# Properties predicted by machine learning for materials that may not exist (not first-principles results)

Crystal	Space group	Functional	Electron band mass [m_0]
Ba2RuPuO6	No. 87	ML-r²SCAN+U	2.3
VBi2PO8	No. 146	ML-r²SCAN	3
Ra4Zn2Cu9O15	No. 2	ML-r²SCAN	4
TaTiMn3Tc3Br4O16	No. 4	ML-r²SCAN+U	12